Estimated by a model fitted to DFT

1. cubic BN, single Cd atom replacing B with S at a site normally held by N as its nearest neighbour: ML-estimated HSE06 binding energy when E_F lies at the conduction band's bottom 0.62 eV
2. litharge-type SnO, 1NN complex of Li at a site normally held by Sn with substitutional K on the Sn site: ML-estimated HSE06 defect-pair binding energy for K_Sn(-1) + Li_Sn(-1) → K_Sn–Li_Sn(-2) -0.02 eV